a-Ge0.48Hf0.27Ta0.25O2.125 | ML-DFT (r2SCAN) (remark: a learned potential made the glass) | low-frequency dielectric constant 11.2